Within ML-r²SCAN, amorphous Si39H15C36N10 at 2.240 g/cm³ (remark: a learned potential made the glass) is found to have a static relative permittivity ε$_r$ of 8.3.
Within ML-r²SCAN+rVV10, ZnIr2Te5 (Imm2) is found to have a predicted bandgap of 0.00 eV.
Within ML-r²SCAN+rVV10, Tl(0001)/LaOBr(001) (remark: this method failed a lab check) is found to have a work of separation of 0.26 J/m^2.
Within ML-r²SCAN, La3Cu3Ni6BAs8Pd3 (I-4) is found to have a bare plasma frequency ω$_{pl}$ of 2.74 eV.
Zn3TeO6 (P21/c) (temperature: 300) was studied in ML-r²SCAN, where its r2SCAN-BTE orientationally averaged lattice thermal conductivity at room temperature in the isotopically pure limit equals 2.21 W m-1 K-1.
Within ML-r²SCAN+rVV10 with HSE06 band edges, the GaAs(100)/ScNiSb(110) heterointerface, fit 2 is found to have a valence band discontinuity ΔE$_v$ (positive if higher in GaAs) of -0.44 eV.
Al$_6$MnPd$_6$ (R$\bar{3}$m) was studied in ML-r²SCAN, where its bulk elastic modulus equals 154 GPa.
Within ML-r²SCAN with HSE06's shift, S$_{40}$Se$_{36}$Ba$_{24}$ glass (remark: a learned potential made the glass; this method failed a lab check) is found to have a predicted Tauc band gap of 2.06 eV.
Within ML-r²SCAN, Pt$_{23}$Ti$_3$Mg$_2$ (Pmmm) is found to have a bulk elastic modulus of 243 GPa.
Within ML-r²SCAN, B-doped Pd at 700 K is found to have a free energy of solute segregation to grain boundaries of -0.31 eV.
Within ML-r²SCAN+rVV10 with HSE06 band edges, F-43m GaN(110) on Fd-3m Ca2Ta2O7(110) is found to have a valence band discontinuity ΔE$_v$ (positive if higher in GaN) of -0.07 eV.
La6Sb2Te3S (C2/m) was studied in ML-HSE06, where its predicted bandgap equals 0.00 eV.
A boron-on-oxygen substitution in LuYO$_4$ (Cm) was studied in ML-HSE06 (remark: further charges may be stable), where its trap level E$_t$ − E$_v$ (0/+) equals 2.73 eV.
the PbHfO$_3$/KTaO$_3$ heterojunction, strained to PbSnO$_3$ (001) was studied in an ML model of a dielectric-dependent hybrid + SOC (remark: this method failed a lab check), where its conduction band discontinuity ΔE$_c$ (positive if higher in KTaO$_3$) equals -0.55 eV.
the ScF$_3$(110)/SrO$_2$(001) heterointerface was studied in ML-r²SCAN+rVV10 with HSE06 band edges, where its valence band discontinuity ΔE$_v$ (positive if higher in ScF$_3$) equals -5.04 eV.
Within ML-r²SCAN+U+rVV10, the (001) surface of Sr2YCoO6 (I4/mmm) is found to have an ionization potential (IP) of 4.60 eV.
Within ML-r²SCAN+rVV10 with HSE06 band edges, the Ta$_2$Si(101)/SiO$_2$(101) [I$\bar{4}$2d] interface (remark: this method failed a lab check) is found to have an n-type barrier height of 2.91 eV.
ZnSnO3 (R3c) was studied in ML-r²SCAN, quasi-harmonic to first order, where its average linear CTE at room temperature (r2SCAN) equals 7.3 ppm/°C.
Ni$_4$MgTh$_3$Sb$_3$ (I$\bar{4}$2m) (temperature: 300) was studied in ML-r²SCAN+rVV10, where its r2SCAN-BTE orientationally averaged lattice thermal conductivity at room temperature in the isotopically pure limit equals 2.31 W m-1 K-1.
Y14In3Cu2Ir24 (R3m) was studied in ML-r²SCAN, where its bare plasma frequency ω$_{pl}$ equals 2.06 eV.
The (011) surface of Ba3Ca3In9Ga9Cl4 (Immm) was studied in ML-r²SCAN+rVV10, where its surface formation energy equals 0.67 J/m^2.
Y4OsTe (Pnma) was studied in ML-r²SCAN, where its electron-phonon resistivity at 300 K equals 176 uOhm cm.
Within ML-r²SCAN, the (103) surface of LiIrSn2 (P4/mmm) is found to have a surface formation energy of 0.58 J/m^2.
Within ML-r²SCAN, a-SiO$_2$/(Ho,Ta)O$_x$/a-HfO$_2$ (Ho:Ta = 75:25 in the interlayer) (remark: a learned potential made the glass; this method failed a lab check; the HfO2 is largely crystalline) is found to have a threshold voltage shift of -0.235 V.
the Ca$_{0.5}$Pb$_{0.5}$Zr$_{0.5}$Hf$_{0.5}$O$_3$/Ba$_{0.5}$Pb$_{0.5}$SnO$_3$ heterojunction, strained to Ba$_{0.5}$Pb$_{0.5}$ZrO$_3$ (001) was studied in an ML model of a dielectric-dependent hybrid + SOC (remark: this method failed a lab check), where its valence band discontinuity ΔE$_v$ (positive if higher in Ca$_{0.5}$Pb$_{0.5}$Zr$_{0.5}$Hf$_{0.5}$O$_3$) equals 0.91 eV.
GaN with a Ge$_{0.6}$Ta$_{0.4}$O$_{1.6}$ overlayer was studied in ML-r²SCAN with hybrid band edges (remark: a learned potential made the glass; this method failed a lab check), where its conduction band discontinuity ΔE$_c$ (positive if higher in Ge$_{0.6}$Ta$_{0.4}$O$_{1.6}$) equals 1.41 eV.
VPS$_4$ (C2/m) (at 300 K) was studied in ML-r²SCAN, where its lattice thermal conductivity κ$_{pure}$ of isotopically pure material equals 8.6 W m-1 K-1.
A single In ↔ Ti site swap in In$_3$Ti (Pm$\bar{3}$m) (charge: 0) was studied in ML-r²SCAN, where its site-exchange energy for two neighboring atoms equals 1.28 eV.
amorphous Co65O25Fe5P5 was studied in ML-r²SCAN (remark: a learned potential made the glass), where its formation energy relative to the pure elements equals -0.40 eV per atom.
Within ML-r²SCAN+rVV10 with HSE06 band edges, the PrMg(100)/CaO$_2$(001) interface (remark: this method failed a lab check; 4f levels left out) is found to have an n-type barrier height of 1.63 eV.
Sm$_3$O$_7$P (C2/m) was studied in ML-HSE06, on the structure from r²SCAN, where its optical dielectric constant ε$_∞$ calculated with HSE06 equals 3.33.
Within ML-r²SCAN+U, the neutral oxygen vacancy in AlFeK$_2$O$_4$ (I$\bar{4}$) (O-rich) is found to have a formation energy of 5.14 eV.